{"formula": "Fe3MoHO6", "sg": "P2/c", "xc": "ML-r2SCAN+U", "vibrational zero-point energy [meV per atom]": 83}
{"formula": "Ca8Cd2GeP8", "sg": "P2", "xc": "ML-r2SCAN", "vibrational zero-point energy [meV per atom]": 35.0}
{"formula": "SrSc2O4", "sg": "Ama2", "xc": "ML-r2SCAN", "vibrational zero-point energy [meV per atom]": 61.8}
{"formula": "Li2HfSi2O7", "sg": "P-1", "xc": "ML-r2SCAN", "vibrational zero-point energy [meV per atom]": 87}
{"formula": "LaIrSe", "sg": "P213", "xc": "ML-r2SCAN", "vibrational zero-point energy [meV per atom]": 21.7}
{"formula": "CsMgPO4", "sg": "P21/c", "xc": "ML-r2SCAN", "vibrational zero-point energy [meV per atom]": 81}
{"formula": "LiNaTe2", "sg": "R-3m", "xc": "ML-r2SCAN", "vibrational zero-point energy [meV per atom]": 22.6}
{"formula": "GeS2", "sg": "I4/mcm", "xc": "ML-r2SCAN", "vibrational zero-point energy [meV per atom]": 42.7}
{"formula": "BaAl2Te4", "sg": "I-4", "xc": "ML-r2SCAN+rVV10", "vibrational zero-point energy [meV per atom]": 26.2}
{"formula": "Sr3Hf2IrC2", "sg": "C2/m", "xc": "ML-r2SCAN", "vibrational zero-point energy [meV per atom]": 37.1}
{"formula": "Dy3InO6", "sg": "Cmc21", "xc": "ML-r2SCAN", "vibrational zero-point energy [meV per atom]": 57.2}
{"formula": "LaY2Zr2ScO9", "sg": "P-4", "xc": "ML-r2SCAN", "vibrational zero-point energy [meV per atom]": 57.9}
{"formula": "Mg14CdZnO16", "sg": "P4/mmm", "xc": "ML-r2SCAN", "vibrational zero-point energy [meV per atom]": 69.8}
{"formula": "In3AsS3", "sg": "Pmn21", "xc": "ML-r2SCAN+rVV10", "vibrational zero-point energy [meV per atom]": 32.9}
{"formula": "Li2HgGeTe4", "sg": "R-3", "xc": "ML-r2SCAN", "vibrational zero-point energy [meV per atom]": 26.6}
{"formula": "B3P2Pb3O3F15", "sg": "P3m1", "xc": "ML-r2SCAN", "vibrational zero-point energy [meV per atom]": 78}
{"formula": "CeOBr", "sg": "P4/nmm", "xc": "ML-r2SCAN+U", "vibrational zero-point energy [meV per atom]": 37.3}
{"formula": "La3N2Se", "sg": "P-3m1", "xc": "ML-r2SCAN", "vibrational zero-point energy [meV per atom]": 33.5}
{"formula": "LaBi2RuO8", "sg": "C222", "xc": "ML-r2SCAN", "vibrational zero-point energy [meV per atom]": 54.6}
{"formula": "Mg2GaCr3Se8", "sg": "R-3m", "xc": "ML-r2SCAN", "vibrational zero-point energy [meV per atom]": 33.4}
{"formula": "Fe3VS4", "sg": "P-4", "xc": "ML-r2SCAN", "vibrational zero-point energy [meV per atom]": 43.8}
{"formula": "Ag2LiInS4", "sg": "I-4", "xc": "ML-r2SCAN", "vibrational zero-point energy [meV per atom]": 34.7}
{"formula": "Sn2TeSe4", "sg": "I4/m", "xc": "ML-r2SCAN+rVV10", "vibrational zero-point energy [meV per atom]": 22.0}
{"formula": "TiOS", "sg": "Cmmm", "xc": "ML-r2SCAN+rVV10", "vibrational zero-point energy [meV per atom]": 58.5}
{"formula": "Ca2InN", "sg": "P63/mmc", "xc": "ML-r2SCAN", "vibrational zero-point energy [meV per atom]": 38.3}
{"formula": "EuPO4", "sg": "I41/amd", "xc": "ML-r2SCAN", "vibrational zero-point energy [meV per atom]": 86}
{"formula": "Mg3AlInO6", "sg": "R-3c", "xc": "ML-r2SCAN", "vibrational zero-point energy [meV per atom]": 72.9}
{"formula": "Zn2Sn3O8", "sg": "C2/m", "xc": "ML-r2SCAN+U", "vibrational zero-point energy [meV per atom]": 66.8}
{"formula": "Ca4P2Se", "sg": "I-42d", "xc": "ML-r2SCAN+rVV10", "vibrational zero-point energy [meV per atom]": 33.5}
{"formula": "ZnTi2O6", "sg": "C2/m", "xc": "ML-r2SCAN+U", "vibrational zero-point energy [meV per atom]": 70.5}
{"formula": "HfTiMn3Bi2O10", "sg": "C2/m", "xc": "ML-r2SCAN+U", "vibrational zero-point energy [meV per atom]": 56.3}
{"formula": "Ti5NiSb3", "sg": "P63/mcm", "xc": "ML-r2SCAN", "vibrational zero-point energy [meV per atom]": 33.6}